These calculated values have been blurred a little, so none is exact

Formula & Symmetry & Case & Method & Remark & Result \\
\hline
β-Si3N4 & P63/m & O on N's site next to O on N's site & approximate DFT-HSE06 & some electrons of O_N–O_N(-3) may be the host's own; the host may rearrange around O_N(-1) & pairing energy (positive = bound) for ($\mathrm{O_{N}}$-$\mathrm{O_{N}}$)[3-] from $\mathrm{O_{N}}$[1-] + $\mathrm{O_{N}}$[1-] + e⁻ 0.63 eV \\
wurtzite AlN & - & Hf-O pair (HfAl–ON) & approximate DFT-HSE06 & - & pairing energy (positive = bound) for ($\mathrm{Hf_{Al}}$-$\mathrm{O_{N}}$)[1-] from $\mathrm{Hf_{Al}}$[0] + $\mathrm{O_{N}}$[1-] 1.61 eV \\
ZrSiO$_4$ & I4$_1$/amd & interstitial Au diffusion, zircon-type, q = +1 & approximate DFT-r2SCAN & - & energy barrier for migration along [0 0 1] 0.23 eV \\
alpha-quartz SiO$_2$ & P3$_2$21 & S-Cu pair ($\mathrm{S_{O}}$–$\mathrm{Cu_{i}}$) & approximate DFT-HSE06 & - & pairing energy (positive = bound) for ($\mathrm{S_{O}}$-$\mathrm{Cu_{i}}$)[1+] from $\mathrm{S_{O}}$[0] + $\mathrm{Cu_{i}}$[1+] 0.42 eV \\